Estimated by a model fitted to DFT

P-3m1 MgBr2(0001) on F-43m ZnSe(100)
functional: surrogate r²SCAN+rVV10
work of separation: 0.19 J/m²

LiC(011)/Ba2HfS4(001) junction
functional: surrogate r²SCAN+rVV10
work of separation: 0.48 J/m²

Sr2Ru3O10(100)/ScAl3(110) junction
functional: surrogate r²SCAN+rVV10
work of separation: 3.5 J/m²

I-4 Ni3P(110) on Fm-3m NaI(100)
functional: surrogate r²SCAN+rVV10
remark: this method failed a lab check: work of separation
work of separation: 0.52 J/m²

Mg(0001)/SrMg2Bi2(0001) junction
functional: surrogate r²SCAN+rVV10
remark: this method failed a lab check: work of separation
work of separation: 0.74 J/m²

TiC(100)/PtSn(10-11) junction
functional: surrogate r²SCAN+rVV10
work of separation: 2.23 J/m²

Hf3Al3C5(0001)/TiO2(112) (I41/amd) junction
functional: surrogate r²SCAN+rVV10
remark: this method failed a lab check: work of separation
work of separation: 2.57 J/m²

CoB(001)/Zr5Si3(0001) junction
functional: surrogate r²SCAN+rVV10
work of separation: 4.2 J/m²

CoPt(001)/Ta2B(211) junction
functional: surrogate r²SCAN+rVV10
work of separation: 5.62 J/m²

MnPt(110)/NdSe2(10-2) junction
functional: surrogate r²SCAN+rVV10
remark: this method failed a lab check: work of separation
work of separation: 2.01 J/m²

cubic TaN(100)/Ir2P(100) junction
functional: surrogate r²SCAN+rVV10
work of separation: 4.66 J/m²

MnAl(201)/cubic ZnS(110) junction
functional: surrogate r²SCAN+rVV10
remark: this method failed a lab check: work of separation
work of separation: 1.22 J/m²

Ti(0001) on AlF3(11−20) (rhombohedral trifluoride structure)
functional: surrogate r²SCAN+rVV10
remark: this method failed a lab check: a work of adhesion's change between two substrates
work of separation: 1.38 J/m²

Fm-3m Cu(111) on Immm Na2PtO2(001)
functional: surrogate r²SCAN+rVV10
remark: this method failed a lab check: work of separation
work of separation: 0.79 J/m²

Pbcn CaNb2O6(010) on R-3c LaAlO3(10-14)
functional: surrogate r²SCAN+rVV10
work of separation: 1.64 J/m²

NbB(111)/ZrRu(100) junction
functional: surrogate r²SCAN+rVV10
work of separation: 5.2 J/m²